Machine-learning estimates for known or invented materials

[ML-HSE06, on the structure from r²SCAN+U] Li2FeTi3O8 in P31c: electronic permittivity = 4.60
[ML-r²SCAN+U and HSE06] CoEu3B12H12Cl6 in P21: electronic permittivity = 3.62